Approximate values: calculated results with some random noise added.

Property: bulk-to-site segregation energy; system: boron incorporated in the film on the Si site surrounded by 2 Ti and 4 Si atoms (site 1) in wide sample 4 of silicon contacted with amorphous Ti0.50Si0.50; approximate r²SCAN (Ansatz, on VASP's structure) value: about -1.2 eV.
This section concerns Ga for Si in plane 3 (site 4, with 4 Si as neighbours) at a contact of amorphous Ti0.33Si0.67 on Si, sample 2, whose bulk-to-site segregation energy in approximate r²SCAN (VASP, relaxed, k points: 4, spin orbit: False) is -0.51 eV.
With exchange and correlation described by approximate r²SCAN (VASP, relaxed, force limit: 0.015, k points: 4, spin orbit: False), the bulk-to-site segregation energy for substitutional Sb on Si site 1 (1 Ge and 3 Si neighbors) in layer 5 of the a-Ti0.33(Si,Ge)0.67/Si0.5Ge0.5 interface (sample 4) is about -0.2 eV.
Applied to In_Si in the film at the a-Co0.50Si0.50/Si interface (sample 1, site 1, neighbors: 4 Co, 2 Si), approximate HSE06 + SOC gives the bulk-to-site segregation energy as -1.9 eV.
In the approximate r²SCAN (Ansatz, on VASP's structure, k points: 4) description of Se for Si in plane 1 (site 1, with 4 Si as neighbours) at a contact of amorphous Pt0.50Si0.50 on Si, sample 1, the bulk-to-site segregation energy is -1.58 eV.
